Machine-learning estimates, not calculations

ML-predicted r2SCAN+rVV10 run on trigonal Ta2N(0001) covered by trigonal Ti3O(10-10) finished: work of separation = 4.47 J/m²
ML-predicted r2SCAN+rVV10 run on cubic PrB6(111) covered by orthorhombic CrB(010) finished: work of separation = 3.31 J/m²
ML-predicted r2SCAN+rVV10 run on cubic LaRh2(110) covered by cubic NbIr3(110) finished: work of separation = 4.99 J/m²
ML-predicted r2SCAN+rVV10 run on rhombohedral RbTbSe2(0001) covered by cubic TiRe(100) (remark: this method failed a lab check: work of separation) finished: work of separation = 0.62 J/m²
ML-predicted r2SCAN+rVV10 run on hexagonal NbSi2(0001) covered by tetragonal Ta2Si(112) finished: work of separation = 4.4 J/m²
ML-predicted r2SCAN+rVV10 run on tetragonal TaNi2(001) covered by hexagonal Ti2GaC(0001) finished: work of separation = 4.95 J/m²
ML-predicted r2SCAN+rVV10 run on tetragonal SnO(001) covered by cubic Cs(100) (remark: this method failed a lab check: work of separation) finished: work of separation = 0.31 J/m²
ML-predicted r2SCAN+rVV10 run on Im-3m K(110) on Pm-3m MgAu(100) finished: work of separation = 1.19 J/m²